Surrogate-model predictions

V5Si3(101)/HfH2(101) was studied in ML-r2SCAN+rVV10, where its work of separation per unit area equals 3.21 J m⁻².
Within ML-r2SCAN+rVV10, Sc(0001) in contact with wurtzite-type AlN(10−10) (remark: this method failed its lab check) is found to have an interface separation energy of 2.8 J m⁻².